Values estimated by a neural network for real and hypothetical materials (not simulated directly).

ML-r2SCAN meta-GGA run on AgGaSeO (space group Cc), temperature: 300 finished: mean lattice thermal conductivity with one isotope of each element at 300 K by the Boltzmann equation in r2SCAN = 0.72 W/(m K)
ML-HSE06 with spin–orbit coupling run on Si/In0.625Ga0.375P on GaAs(001) (remark: this method failed a lab check) finished: hole barrier from the first layer into the second = 0.25 eV
ML-r2SCAN meta-GGA run on (110) BaAg5Ga7 surface (space group Imm2) finished: work function = 3.61 eV
an ML model of a learned potential run on amorphous Sr46Ru24Al23Ge7 oxide finished: density = 4.11 g/cm³
ML-r²SCAN+rVV10 run on a-Zr-Si-O (cation ratio Zr:Si = 85:15) (remark: a learned potential made the glass) finished: density = 5.05 g/cm³
ML-r²SCAN+rVV10 run on (111) OsGaAl surface (space group Fdd2), from the bulk band edges finished: ionization energy = 4.31 eV
ML-r²SCAN+rVV10 run on Ag2AlAsSe4 (space group I-4) finished: hole mass = 0.86 m_e
ML-r²SCAN, quasi-harmonic to first order run on RuCuP (space group Pmn21) finished: mean linear thermal expansion at 300 K by r2SCAN = 9.8 10⁻⁶/K